Estimated by a model fitted to DFT

ML-HSE06 gives Hf replacing a Ti atom beside C substituting for Ti in rutile TiO2 (remark: shallow levels aren't counted) a +1/0 level relative to the VBM of 0.48 eV.